Formula & Space group & Method & Remark & Predicted band gap [eV] \\
\hline
Sr6Ca9Zn5O20 & P2/m & ML-hybrid DFT (HSE06) & - & 4.08 \\
NaCl-type praseodymium phosphide & - & ML-hybrid DFT (HSE06) & 4f levels left out & 0.00 \\
monoclinic K$_2$TlCrCl$_6$ & No. 14 & ML-hybrid DFT (HSE06) & - & 3.16 \\
Pb2Y2O7 & Cc & ML-hybrid DFT (HSE06) & - & 2.21 \\
orthorhombic ScSmCuS$_3$ & No. 63 & ML-DD-r²SCANH & 4f levels left out & 1.15 \\
cubic ScZr$_3$ & No. 221 & ML-hybrid DFT (HSE06) & - & 0.00 \\
monoclinic LiZnAlTe$_3$ & No. 8 & ML-HSE06 with spin-orbit coupling & - & 2.28 \\
C12H8Cl2CuP4 & C2/c & ML-hybrid DFT (HSE06) & - & 2.96 \\
cubic thallium(I) orthovanadate & No. 217 & ML-PBE0 & - & 4.08 \\
trigonal LaAg(SO$_4$)$_2$ & No. 164 & ML-hybrid DFT (HSE06) & - & 5.67 \\
orthorhombic MgRh$_8$Sn$_2$ & No. 71 & ML-hybrid DFT (HSE06) & - & 0.00 \\
triclinic C$_{14}$H$_{34}$B$_{18}$PbOSe$_4$ & No. 1 & ML-hybrid DFT (HSE06) & - & 2.95 \\
triclinic Si$_6$H$_{18}$F$_4$N$_2$Mn & No. 2 & ML-hybrid DFT (HSE06) & - & 4.76 \\
hexagonal Ba$_4$SrBi$_3$O$_{12}$ & No. 187 & ML-hybrid DFT (HSE06) & - & 0.00 \\
cubic MgNi$_3$O$_4$ & No. 221 & ML-hybrid DFT (HSE06) & - & 4.52 \\
triclinic AlCd$_8$GaTe$_8$P$_2$ & No. 2 & ML-hybrid DFT (HSE06) & - & 1.57 \\